Approximate values from a learned model for possibly hypothetical materials (not simulated directly)

At the ML-hybrid DFT (HSE06) level, a vanadium atom occupying a lithium lattice site in low-temperature Li3AsO4 (remark: further charges may be stable) shows an acceptor level (0/−1) below E_c of 0.92 eV.

At the ML-DFT (r2SCAN) level, tetragonal HfInH (#129) shows a density of states at the Fermi level of 0.415 per eV per atom.